# Output of a DFT surrogate for known or invented materials

Crystal  Symmetry  Theory  Remark  Predicted E_gap [eV]
Sr4(BO3)2(O2)  Pmn2_1, orthorhombic  ML-HSE  -  2.50
SrMn2P2  I4/mmm  ML-DD-r2SCANH  -  1.02
ZnSi12C12  P3m1  ML-HSE  -  1.58
CaGd2Al5SiBi3O18  C2/c, monoclinic  ML-HSE  -  4.40
TmMn2O6  P-31m, trigonal  ML-HSE  4f levels left out  0.00
Zn4N2ClF  I-42m, tetragonal  ML-HSE  -  2.43
Sr4Bi2O9  P-3c1, trigonal  ML-GW (G0W0 from r2SCAN)  -  3.24
SrTeAsPb2S2  P2_1/m, monoclinic  ML-HSE  -  0.00
Sr7Pd4O15  Pc, monoclinic  ML-DD-RSH-CAM  -  3.58
K3Ba2NpS6  R-3m, rhombohedral  ML-HSE  -  1.77
ordered CaS0.5Se0.5  R3m, rhombohedral  ML-DD-RSH-CAM with spin-orbit coupling  -  4.37
CuGaGeTe4  I-4  ML-HSE  -  0.81
LaSc2Ga2N4  P4_2/m, tetragonal  ML-HSE  -  0.00
Ag6Cd3Sn3Se4S8  Cm, monoclinic  ML-DD-RSH-CAM with spin-orbit coupling  -  1.45
beryllium selenide  F-43m, cubic  ML-GW (G0W0 from HSE06)  -  4.42
Gd2HfN3  C2/m  ML-HSEsol  -  0.00
Hf7Ta(P2O7)8  P1, triclinic  ML-HSE  -  1.76
AgAl11O17  Ama2, orthorhombic  ML-HSE  -  4.57
ordered GaSb0.75As0.25  P-43m, cubic  ML-DD-r2SCANH with spin-orbit coupling  -  0.37
(O2)Bi16O32Cl30  P1, triclinic  ML-HSE  -  1.32
C7H9ClN4O2  P-1, triclinic  ML-HSE  -  3.89
AlSb3O6  P4332  ML-HSE  -  4.07
Pr6Hf5Pd7O31  Imma, orthorhombic  ML-GW (G0W0 from r2SCAN)  4f levels left out  1.14
Ge4As2S  R-3m, rhombohedral  ML-HSE  -  0.00